# Properties predicted by machine learning for possibly hypothetical materials

Task: estimate the ML-r2SCAN+rVV10 result for TmBi3Te6 (P-42m).
Answer: E_f -0.54 eV atom⁻¹

Q: What does ML-r2SCAN on a learned potential's paths give for diffusion of interstitial Sr in GaO₆SmSr₃ (R3̄c, no. 167) (ion charge: 2, path: the easiest)?
A: The E_mig is 0.37 eV.

Q: What does ML-HSE give for Hf₃O₁₂Sc₄ (P1̄, no. 2)?
A: The predicted Eg is 6.11 eV.

Task: estimate the ML-r²SCAN result for tungsten-nickel amorphous alloy (52 at.% W and 48 at.% Ni) (remark: a learned potential made the glass).
Answer: mass density 15.48 g/cm³